Al₅Nb₃O₁₂ in Cmcm, #63 by ML-evGW0 → predicted energy gap 2.77 eV
Ba₁₃Sb₃As₄Pd₃ in Imm2, #44 by ML-hybrid DFT (HSE06) → predicted energy gap 0.05 eV
Na₃P (sodium phosphide) in Fm3̄m, #225 by ML-GW (G₀W₀@HSE06) → predicted energy gap 1.90 eV
Li₃CuGa₂Ac₂Ge₈N₁₆ in P1, #1 by ML-DD-r²SCANH with spin-orbit coupling → predicted energy gap 3.18 eV
CaP₆N₁₂H₄ in P1̄, #2 by ML-hybrid DFT (HSE06) → predicted energy gap 5.93 eV
Ca₃Y₂Sb₄ in Pna2₁, #33 by ML-hybrid DFT (HSE06) → predicted energy gap 0.47 eV
HgInUBr₆ in P3̄1c, #163 by ML-hybrid DFT (HSE06) → predicted energy gap 1.49 eV
MgGa₂SiAs₄ in P222₁, #17 by ML-hybrid DFT (HSE06) → predicted energy gap 1.62 eV
Cu3SiO3 in P21 by ML-hybrid DFT (HSE06) → predicted energy gap 0.47 eV
La₄Hf₃N₈ in P4₁32, #213 by ML-hybrid DFT (HSE06) → predicted energy gap 1.56 eV
Al2ZnHg2Te6 in P-42m by ML-G0W0 with spin-orbit coupling → predicted energy gap 1.53 eV
C₁₆H₂₀N₂O in C2, #5 by ML-hybrid DFT (HSE06) → predicted energy gap 4.60 eV
Bi2SbAsO8 in P-1 by ML-hybrid DFT (HSE06) → predicted energy gap 3.82 eV
Ba₂GaTeSe₅ in Cmc2₁, #36 by ML-hybrid DFT (HSE06) → predicted energy gap 0.00 eV
K₂Al₂B₁₁C₁₆N₁₇ in P2₁/c, #14 by ML-hybrid DFT (HSE06) → predicted energy gap 1.44 eV
Dy3CuSiSe7 in P63 by an ML model of an optimally tuned hybrid with spin-orbit coupling (remark: 4f levels left out) → predicted energy gap 2.54 eV
CuBa₃O₄ in Cmmm, #65 by ML-GW (G₀W₀@r²SCAN) → predicted energy gap 2.17 eV
Sc5Sb3Te7Se5 in P1 by ML-hybrid DFT (HSE06) → predicted energy gap 1.04 eV
V₄N₉ in I4̄3d, #220 by ML-hybrid DFT (HSE06) → predicted energy gap 0.00 eV
CaScHf₂N₄ in P6₃/mmc, #194 by ML-hybrid DFT (HSE06) → predicted energy gap 0.00 eV
C₆H₁₅N₃OP₂ in P3̄, #147 by ML-hybrid DFT (HSE06) → predicted energy gap 5.59 eV
Bi₈Sc₇Ir(BO₃)₁₆ in R3̄, #148 by ML-hybrid DFT (HSE06) → predicted energy gap 3.91 eV
ThHfN₂Te in P2₁/m, #11 by ML-hybrid DFT (HSE06) → predicted energy gap 2.17 eV
Cs₃Ti₂O₂Br₇ in Cmcm, #63 by ML-G0W0 with spin-orbit coupling → predicted energy gap 4.59 eV
Cs2BaFeI5F in Cm by ML-hybrid DFT (HSE06) → predicted energy gap 3.37 eV
KC₃O₆ in P2₁/m, #11 by ML-hybrid DFT (HSE06) → predicted energy gap 3.73 eV
Y4TcMoBr13 in R3m by ML-hybrid DFT (HSE06) → predicted energy gap 1.98 eV
BaRa₃Si₇Ge₂₁P₄₈ in R3̄, #148 by ML-hybrid DFT (HSE06) → predicted energy gap 1.40 eV
Hf₂Ni₂GaBi in I4̄2d, #122 by ML-hybrid DFT (HSE06) → predicted energy gap 0.56 eV
NaBa₃RuO₆ in R3̄c, #167 by ML-hybrid DFT (HSE06) → predicted energy gap 2.91 eV
Y6Zr7Se6O17 in Cmc21 by ML-evGW0 → predicted energy gap 3.23 eV
TiAlFe₂Ni₂Ge₂ in Cmcm, #63 by ML-hybrid DFT (HSE06) → predicted energy gap 0.00 eV